Surrogate-model predictions

surrogate DFT-HSE06 run on rhombohedral perovskite AlLaO3, Li-Ca pair (LiLa–CaLa) (remark: shallow levels aren't counted) finished: charge-state transition level (2−/3−) under the CBM = 4.4 eV